Surrogate-model predictions

wurtzite beryllia, Li-for-Be substitution adjacent to a S-for-O substitution / ML-estimated DFT-HSE06 / E_b (positive means attraction) for Li_{Be}^1- + S_{O}^2+ → (Li_{Be}–S_{O})^1+: 2.4 eV
diamond cubic Si [Fd-3m], vacancy of Si next to interstitial Co / ML-estimated DFT-HSE06 (remark: shallow levels aren't counted) / (1−/0) thermodynamic transition level above the valence band edge: 0.68 eV
zinc-blende gallium(III) arsenide [F-43m], Sb-for-Ga substitution adjacent to a Sn-for-Ga substitution / ML-estimated DFT-HSE06 (remark: shallow levels aren't counted) / (2+/3+) thermodynamic transition level above the valence band edge: 1.17 eV
β-silicon nitride [P63/m], Hf-for-Si substitution adjacent to a Zn-for-Si substitution / ML-predicted DFT-HSE06 / E_b (positive means attraction) for Hf_{Si}^1- + Zn_{Si}^2- → (Hf_{Si}–Zn_{Si})^3-: -0.85 eV
hexagonal gallium(III) nitride, Be at an interstitial site adjacent to a native Ga interstitial / ML-predicted DFT-HSE06 (remark: shallow levels aren't counted) / (1+/2+) thermodynamic transition level above the valence band edge: 2.59 eV
α-quartz silicon dioxide, Cu hopping between interstitial positions, charge state +2 / estimated DFT-r2SCAN / migration barrier: 0.12 eV
alpha-aluminum oxide [R-3c], Fe-for-Al substitution adjacent to a Mg-for-Al substitution / ML-predicted DFT-HSE06 / E_b (positive means attraction) for E_F = E_v + E_g/2: 0.11 eV
WSe2 [P63/mmc], Ca migration by the interstitial mechanism, bulk 2H, charge +2 / estimated DFT-r2SCAN / migration barrier: 1.47 eV